# Surrogate-model predictions for known or invented materials (not first-principles results)

| Formula | Space group | System | Method | Remark | Result |
|---|---|---|---|---|---|
| amorphous Ti76Bi15W9 oxide | - | - | ML-r2SCAN | a learned potential made the glass | static dielectric constant 30.3 |
| orthorhombic yttrium zirconium indium silicide Y3ZrInSi3 | Pmmn | - | ML-r2SCAN | - | bulk modulus 88 GPa |
| hexagonal Ir-Sc-Ru compound IrScRu | P63/mmc | - | ML-r2SCAN | - | intraband plasma frequency 5.33 eV |
| monoclinic barium manganese cerium oxide Ba2MnCeO6 | C2/m | - | ML-r2SCAN+U | without LO-TO splitting | top zone-centre optical mode 730 cm-1 |
| tetragonal vanadium gallium germanide VGaGe | I4/mmm | - | ML-r2SCAN | - | shear modulus 71 GPa |
| hexagonal rubidium manganese telluride Rb6MnTe4 | P63mc | - | ML-HSE06 | - | estimated energy band gap 2.43 eV |
| monoclinic W-Au compound W2Au3 | C2/c | (11-2) slab | ML-r2SCAN | - | electron work function 5.01 eV |
| In3TaO7 | C2221 | (010) surface | ML-r2SCAN | - | surface energy per unit area 1.11 J m⁻² |